Machine-learning estimates, not calculations

## 4H-SiC, 1NN complex of Mg at a site normally held by Si with substitutional As on the Si site
surrogate HSE06 results
complex binding energy, As_Si(+1) + Mg_Si(-1) → As_Si–Mg_Si(0): 0.55 eV

## zinc-blende CdTe, C_Te with a neighbouring V_Te [-2]
surrogate r2SCAN results
long-range migration barrier: 1.84 eV

## 3C-GaP, Be on Ga's site next to In on Ga's site
ML-predicted HSE06 results
binding energy (attraction positive) for Be_Ga(-1) + In_Ga(0) → Be_Ga–In_Ga(-1): 0.05 eV

## bulk 2H-WS2, C on S's site next to Ca on W's site
surrogate HSE06 results
pair binding energy for a Fermi level at mid-gap: 0.4 eV

## zinc-blende GaSb (space group F-43m), substitutional F on the Sb sublattice next to a Sn_Ga substitution
surrogate HSE06 results
stabilization energy of the pair in F_Sb(0) + Sn_Ga(+1) → F_Sb–Sn_Ga(+1): 0.67 eV

## diamond, vacancy-mediated Sr_C (V_C partner) with charge 0
ML-r2SCAN results
rate-limiting migration barrier: 9.03 eV

## YF3 (space group Pnma), interstitial B diffusion, orthorhombic, charge +3
estimated r2SCAN results
migration enthalpy: 1.01 eV

## zinc-blende InP (space group F-43m), one Nb atom in place of a host In atom as a nearest neighbour of Mg on the In sublattice
ML-predicted HSE06 results
binding energy with pair and constituents neutral: 1.32 eV

## alpha-SnO, substitutional I on the O sublattice next to a missing Sn atom
surrogate HSE06 results
Fermi-level-dependent binding energy at the conduction band's bottom: 1.79 eV

## rutile SnO2, Ge_Sn-Re_Sn complex
surrogate HSE06 results
binding energy at E_F = mid-gap: 0.2 eV

## GaN (space group P63mc), Mn migration by the vacancy mechanism, wurtzite, on Ga's site, paired with a vacancy of Ga, charge +1
ML-r2SCAN results
migration energy: 2.62 eV

## wurtzite AlN (space group P63mc), Ge substituting for Al directly beside the Na-on-Al substitution
ML-estimated HSE06 results
remark: shallow levels aren't counted
+1/0 level, VBM-referenced: 0.76 eV

## m-HfO2, substitutional Se on the O site with La substituting for Hf as its nearest neighbour
estimated HSE06 results
remark: shallow levels aren't counted
ε(+5/+3) referenced to the valence band edge: 0.93 eV

## α-Al2O3 (space group R-3c), selenium replacing an oxygen atom paired with interstitial oxygen
ML-HSE06 results
remark: shallow levels aren't counted
energy of the 0/-2 transition below the conduction band bottom: 3.72 eV

## ZnTe (space group F-43m), Br migration by the interstitial mechanism, zinc-blende, charge -1
surrogate r2SCAN results
energy barrier for diffusion (excluding formation): 0.97 eV

## monoclinic ZrO2, C_Zr-Ga_O complex
ML-predicted HSE06 results
binding energy with the Fermi level at the host's own trapped hole's level: 1.71 eV